Approximate values: calculated results with some random noise added.

Entry for GeS/GaSe bilayer (remark: this method failed a lab check: barrier for holes): approximate r²SCAN+rVV10 with HSE06 band edges hole barrier from the lower sheet into the upper = -1.13 eV.
The hole barrier from the lower sheet into the upper for PtSe$_{2}$/SnS$_{2}$ bilayer (remark: this method failed a lab check: barrier for holes), according to approximate r²SCAN+rVV10 with HSE06 band edges, is -1.91 eV.
The approximate r²SCAN+rVV10 with HSE06 band edges functional places the hole barrier from the lower sheet into the upper for GaSe/MoSeS bilayer (remark: this method failed a lab check: barrier for holes) at 0.30 eV.
Approximate r²SCAN+rVV10 with HSE06 band edges puts the hole barrier from the lower sheet into the upper for MoS$_{2}$/PbI$_{2}$ bilayer (remark: this method failed a lab check: barrier for holes) at -0.5 eV.
Entry for GaSe on MoSe2 (remark: this method failed a lab check: barrier for holes): approximate r²SCAN+rVV10 with HSE06 band edges hole barrier from the lower sheet into the upper = about 0.88 eV.
Approximate r²SCAN+rVV10 with HSE06 band edges | ZrNCl/PtSe$_{2}$ bilayer (remark: this method failed a lab check: barrier for holes) | hole barrier from the lower sheet into the upper | about 1.36 eV
For GeBi$_{2}$Te$_{4}$/ZnPS$_{3}$ bilayer (remark: this method failed a lab check: barrier for holes), approximate r²SCAN+rVV10 with HSE06 band edges gives the hole barrier from the lower sheet into the upper as about -1.6 eV.
[approximate r²SCAN+rVV10 with HSE06 band edges] The hole barrier from the lower sheet into the upper for SnSe$_{2}$/PbI$_{2}$ bilayer (remark: this method failed a lab check: barrier for holes) is about -0.25 eV.
